Estimated by a model fitted to DFT

We ran ML-predicted r2SCAN+rVV10 on the cubic PtIn₂(110)/cubic TiIr₃(100) interface and found that its work of separation per unit area is 3.38 J/m2.